B8 Cr1 Nb3 [P6/mmm], (101̄2)-oriented surface / ML-r²SCAN / surface energy 2.2 J/m2
Ca1 Ga3 [P6₃/mmc], (101̄2)-oriented surface / ML-r²SCAN / surface energy 0.7 J/m2